Estimates, from a fitted model

For each compound: ML-estimated enthalpy of formation from the elements [eV/atom]; ML-estimated volume per atom [Å³/atom]
Br₁₂Cs₉I₃La₂ = -2.11 44.7
CaMg₂Se₃ = -1.76 22.6
F₈Mn₂Si = -3.19 12.46
Mg₀.₂₆Zn₀.₇₄O = -2.13 11.97
Pr2Si2Sn2P4O21 = -2.84 12.92
Li₂O₇Zr₃ = -3.42 11.62
ordered Rb₀.₅Cs₀.₅F = -2.88 24.4
AgFe₂ = 0.22 13.88
Tl(AgTe)2 = -0.16 27.3
Bi₀.₉₄S₀.₀₆ = 0.00 33.5
BrHoO = -3.29 19.86
hexagonal Sc₀.₀₇Al₀.₉₃N (P6₃mc, hexagonal) = -1.66 10.70
BiTe₀.₁₂O₀.₈₈Cl = -1.25 20.4
scandium(III) bromide (ScBr₃) = -1.99 30.5
Eu₅Te₃ = -1.53 35.8
copper diiodide (CuI₂) = -0.23 32.1
monoclinic H₃O₃Sc (P2₁/c, monoclinic) = -2.08 8.83
Na₇O = -0.46 31.3
hexagonal Mg₆Sn₆Tm (P6/mmm, hexagonal) = -0.31 24.3
K8PbO6 = -1.43 19.66
Au₂Br₉Cl₆K₃ = -0.82 31.2
cerium monocarbide (CeC) = -0.47 18.91
CdS₃Zr = -1.37 22.2
rubidium hexafluorostannate(IV) (Rb₂SnF₆) = -2.97 16.94